Surrogate-model predictions

crystal; method; remark; work of separation [J/m²]
cubic TiN(100) on a CsCl-type LiTl(110) substrate; ML-estimated r2SCAN+rVV10; -; 1
cubic TaC(100) on a cubic LaZn(100) substrate; ML-estimated r2SCAN+rVV10; -; 2.1
γ′-Cu3Al(100) on a trigonal BeF2(10-10) substrate; ML-estimated r2SCAN+rVV10; this method failed a lab check: work of separation; 0.8
tetragonal TaP(101) on an orthorhombic Sr2Sn(001) substrate; ML-estimated r2SCAN+rVV10; this method failed a lab check: work of separation; 1.8
hexagonal TaB2(10-12) on a cubic SrMg(110) substrate; ML-estimated r2SCAN+rVV10; -; 2.3
fcc Pt(100) on an orthorhombic NiGe(001) substrate; ML-estimated r2SCAN+rVV10; -; 4.1
orthorhombic PdSe2(001) on a rock-salt LiF(100) substrate; ML-estimated r2SCAN+rVV10; -; 0.3
cubic BaMoO3(100) on a cubic K2SiF6(111) substrate; ML-estimated r2SCAN+rVV10; this method failed a lab check: work of separation; 0.6
rhombohedral MoB2(10-14) on an α-Pt2Si(100) substrate; ML-estimated r2SCAN+rVV10; -; 3.4
α-Ti2Se(100) on a cubic Ge(111) substrate; ML-estimated r2SCAN+rVV10; this method failed a lab check: work of separation; 2.2
hexagonal Nb2AlC(10-10) on a tetragonal PdHg(110) substrate; ML-estimated r2SCAN+rVV10; -; 1.8
cubic Fe3O4(100) on a rhombohedral Ba2BiSbO6(11-20) substrate; ML-estimated r2SCAN+rVV10; this method failed a lab check: work of separation; 1.3
Cmcm FeAl6(001) on Fm-3m CrN(100); ML-estimated r2SCAN+rVV10; this method failed a lab check: work of separation; 1.6